According to ML-r2SCAN meta-GGA, Sr3AlCoSi6N8 in P-1 has a static dielectric constant of 14.2.

According to ML-r²SCAN+rVV10, K2MgSnS4 in C2 has a static dielectric constant of 7.9.

According to ML-r2SCAN meta-GGA, Sr3ScInSb4 in C2 has a static dielectric constant of 18.5.

At the ML-r²SCAN and HSE06 level, Sr2MnZrO6 in P3 shows a static dielectric constant of 29.9.